Task: estimate the ML-r²SCAN result for NpMn$_2$ in Fd$\bar{3}$m.
Answer: real part of the dielectric function at 633 nm -5.1

Task: estimate the ML-r²SCAN result for Ga2AlGeS4 in I-42m.
Answer: real part of the dielectric function at 633 nm 5.2